ML estimates for real and hypothetical materials (not simulated directly):

Formula; Space group; Method; Result
orthorhombic platinum monogermanide; No. 62; ML-DFT (r2SCAN); direction-averaged coefficient of linear thermal expansion (CLTE) at 300 K 12 ×10⁻⁶ K⁻¹
Ta2NbIr; Ama2; ML-r2SCAN, quasi-harmonic to first order; mean linear thermal expansion coefficient at 300 K from r2SCAN 5 ×10⁻⁶ K⁻¹
hexagonal Hf₃AlB₂; No. 194; ML-r2SCAN, quasi-harmonic to first order; mean linear thermal expansion coefficient at 300 K from r2SCAN 7 ×10⁻⁶ K⁻¹
rhombohedral aluminium selenate; No. 148; ML-DFT (r2SCAN); direction-averaged coefficient of linear thermal expansion (CLTE) at 300 K 9 ×10⁻⁶ K⁻¹
hexagonal Hg₂NaO₂Br; No. 180; ML-r2SCAN, quasi-harmonic to first order; mean linear thermal expansion coefficient at 300 K from r2SCAN 20 ×10⁻⁶ K⁻¹
cubic Pd₄Zn₅Si₆; No. 225; ML-DFT (r2SCAN); direction-averaged coefficient of linear thermal expansion (CLTE) at 300 K 14 ×10⁻⁶ K⁻¹
ScVCrCd; F-43m; ML-r2SCAN, quasi-harmonic to first order; mean linear thermal expansion coefficient at 300 K from r2SCAN 14 ×10⁻⁶ K⁻¹
RbNa4Ca4V4O16F; I-4; ML-r2SCAN, quasi-harmonic to first order; mean linear thermal expansion coefficient at 300 K from r2SCAN 17 ×10⁻⁶ K⁻¹